Provenance: each value below was estimated by a machine-learned model emulating the named method, and none was calculated or measured. Some random noise has been added.

If estimated r2SCAN is used for vanadium at an interstitial site located at the Si(111)/Mo3Ga (relaxed from COD 4003990) boundary (remark: an idealized interface), the resulting energy of segregation (dopant at the optimal interface site minus dopant in the semiconductor) is -2.3 eV.
With estimated r2SCAN, the dopant segregation energy for an extra vanadium atom between lattice sites at the buried interface of LaSi2-covered SiGe(001) (remark: an idealized interface) is about -1.2 eV.
The estimated r2SCAN bulk-to-interface segregation energy for C on the Si sublattice at the interface of Rh on Si(001) (remark: an idealized interface) is -0.29 eV.
The estimated r2SCAN data give the segregation energy per atom (most stable interface position minus a position inside the semiconductor) for Zn substituting for Si at the a-Al0.5Ca0.5O0.91N0.23/Si3Ge(001) interface (remark: an idealized interface; a learned potential made the glass) as -0.25 eV.
Note on Se on a host lattice site at the junction of PdCu3 (relaxed from COD 5910109) and SiGe(110) (remark: an idealized interface): segregation energy (final minus initial energy as the dopant leaves the semiconductor interior for the best interface site) with estimated r2SCAN is -2.0 eV.
The estimated r2SCAN value of the best-site segregation energy for the Ta interstitial at the Si(111) face beneath a layer of Au (remark: an idealized interface) is -2.4 eV.
Note on the P-on-Si substitution at the interface between Li and SiGe(001) (remark: an idealized interface): interface segregation energy (lowest-energy interface site minus semiconductor bulk site) with estimated r2SCAN is -1.7 eV.
The solute segregation energy (energy with the dopant at its preferred interface site less that with it in the semiconductor) for Sn at a site normally held by Si located at the Si(111)/YGa6 boundary (remark: an idealized interface), according to estimated r2SCAN, is -0.29 eV.
The table lists the estimated r2SCAN bulk-to-interface segregation energy for the Cu_i defect where ErSi (CrB type) meets SiGe(001) (remark: an idealized interface) as -2.15 eV.
With exchange and correlation described by estimated r2SCAN, the segregation energy (final minus initial energy as the dopant leaves the semiconductor interior for the best interface site) for an interface between a-Y0.8Sr0.2O1.4 and Si(001) containing In at a site normally held by Si (remark: an idealized interface; a learned potential made the glass) is about -0.06 eV.
When Sb on a host lattice site at the plane of contact between Zr5Ge3 and Ge(110) (remark: an idealized interface) is treated with estimated r2SCAN, the interfacial segregation energy (energy at the preferred interface site, taking the semiconductor interior as zero) is about -1.2 eV.
What does estimated r2SCAN give for the segregation energy (best interface site versus semiconductor bulk, negative values favour pile-up) of Pt at an interstitial site at the junction of ScPt3 (relaxed from COD 1523300) and Si(001) (remark: an idealized interface)? -1.6 eV.
For the Te_Si substitutional defect at the boundary between SiGe(001) and a film of LaTe (remark: an idealized interface), the minimum segregation energy (interface minus semiconductor interior, at the most favourable site) expected from estimated r2SCAN is -2.2 eV.
Result for interstitial S at the Si(001) face beneath a layer of Au (remark: an idealized interface), estimated r2SCAN level, bulk-to-interface transfer energy (dopant energy at the best interface site minus that in the semiconductor): about -1.1 eV.
In estimated r2SCAN, the segregation energy associated with the Cr_i defect at the SiGe(001) face beneath a layer of a-Al0.9Mg0.1O1.45 (remark: an idealized interface; a learned potential made the glass) is -0.1 eV.
According to estimated r2SCAN, the interface segregation energy for S on the Si sublattice at the buried interface of La5Si3 (relaxed from COD 1531377)-covered Si(001) (remark: an idealized interface) equals about -4.45 eV.
Property: minimum segregation energy (interface minus semiconductor interior, at the most favourable site); system: an interface between Ta2Co and Si(111) containing the C_Si substitutional defect (remark: an idealized interface); estimated r2SCAN value: about -0.32 eV.
